Machine-learning estimates, not calculations

- wurtzite ZnO, single Cu atom replacing Zn in the first coordination shell of Ag on the Zn sublattice: ML-HSE06 (remark: shallow levels aren't counted) transition level for +1/0 relative to the VBM 0.27 eV
- bixbyite In2O3 in Ia-3, Ti on the In sublattice immediately neighbouring N occupying one O site: surrogate HSE06 (remark: shallow levels aren't counted) (+5/+4) level measured from the valence band maximum 0.61 eV
- wurtzite AlN, complex of an Ag_Al substitution and B substituting for Al: ML-HSE06 (remark: shallow levels aren't counted) ε(+2/+1) above the valence band maximum 0.02 eV
- alpha-Al2O3, nearest-neighbour configuration of one Ti atom in place of a host Al atom and S at a site normally held by O: ML-estimated HSE06 (remark: shallow levels aren't counted) transition level above valence band (+3/+1) 1.17 eV
- beta-Ga2O3 in C2/m, Al on Ga's site next to interstitial Ni: surrogate HSE06 (remark: shallow levels aren't counted) location of ε(+1/0) above the valence band edge 3.28 eV
- litharge-type SnO, first-neighbour pair formed by the Al_Sn substitutional defect and the F interstitial: ML-HSE06 (remark: shallow levels aren't counted) transition level above valence band (0/-1) 0.56 eV
- Si-I, nearest-neighbour pair of an interstitial Na atom and Se substituting for Si: ML-predicted HSE06 (remark: shallow levels aren't counted) ε(+2/+1) above the valence band maximum 0.21 eV
- rock-salt MgO, complex of a Be_Mg substitution and a missing O atom: estimated HSE06 (remark: shallow levels aren't counted) transition level above valence band (0/-1) 6.17 eV
- HfZrO4 in Pc, nearest-neighbour pair of the Hf monovacancy and Zn occupying one Hf site, an ordered alloy: ML-predicted HSE06 (remark: shallow levels aren't counted) -4/-6 thermodynamic level (from VBM) 2.35 eV
- antiferrodistortive SrTiO3, complex of one Ca atom in place of a host Sr atom and the Cu-on-Sr substitution at nearest-neighbour separation: ML-predicted HSE06 (remark: shallow levels aren't counted) transition level above valence band (0/-1) 1.13 eV
- β-Si3N4 in P63/m, Sn replacing a Si atom next to Ti in place of one Si atom: ML-HSE06 (remark: shallow levels aren't counted) (0/-1) level measured from the valence band maximum 3.57 eV
- A-type La2O3, Si on La's site next to interstitial N: ML-HSE06 (remark: shallow levels aren't counted) energy of the +3/+2 transition above the valence band top 2.06 eV
- ZrSiO4 in I41/amd, Ta on the Si site paired with an extra, interstitial N atom: ML-HSE06 (remark: shallow levels aren't counted) thermodynamic +3/+2 level above the valence band 1.29 eV
- 3C-SiC, nearest-neighbor pair of Ti on the Si site and Mn replacing a C atom: ML-HSE06 (remark: shallow levels aren't counted) transition level above valence band (+3/+2) 0.39 eV
- polar orthorhombic HfO2, nearest-neighbour pair of an extra N atom between lattice sites and the B_Hf substitutional defect: surrogate HSE06 (remark: shallow levels aren't counted) ε(+2/+1) referenced to the valence band edge 1.88 eV
- monoclinic ZrO2, nearest-neighbor pair of lithium substituting for zirconium and substitutional barium on the zirconium sublattice: ML-HSE06 (remark: shallow levels aren't counted) thermodynamic 0/-1 level above the valence band 1 eV
- bulk hexagonal BN, interstitial Be next to interstitial O: ML-HSE06 (remark: shallow levels aren't counted) transition level for +1/0 relative to the VBM 2.52 eV
- C-type Y2O3, As atom occupying an Y site paired with a C_O substitution: ML-predicted HSE06 (remark: shallow levels aren't counted) ε(+2/0) above the valence band maximum 3.4 eV
- rutile GeO2, nearest-neighbor pair of an extra, interstitial potassium atom and tantalum on the germanium site: ML-estimated HSE06 (remark: shallow levels aren't counted) E(+2/0) − E_VBM 3.74 eV
- sinoite (Si2N2O), substitutional Sn on the Si site and I occupying one N site on neighbouring sites: ML-estimated HSE06 (remark: shallow levels aren't counted) 0/-2 charge-state transition energy above the VBM 5.1 eV
- fluorite CeO2, Sc_Ce-Cr_i pair: ML-predicted HSE06 (remark: shallow levels aren't counted) (+3/+2) level measured from the valence band maximum 1.64 eV
- cubic GaP, 1NN complex of Ta occupying one Ga site with O at a site normally held by P: ML-HSE06 (remark: shallow levels aren't counted) transition level for +1/0 relative to the VBM 1.41 eV
- SiGe, ordered as zinc blende (the real alloy is random), C at a site normally held by Si next to the Cu-on-Si substitution: ML-estimated HSE06 (remark: shallow levels aren't counted) transition level above valence band (0/-1) 0.19 eV
- CuAu-I ordered InGaAs2, Sb at a Ga site paired with a Si atom occupying a Ga site, an ordered alloy: ML-HSE06 (remark: shallow levels aren't counted) position of the +3/+1 level above the VBM 0.57 eV